crystal & theory & interface dipole [eV] \\
\hline
P2/c InTaO4(010) on F-43m InP(110) & ML-r2SCAN+rVV10 & -0.08 \\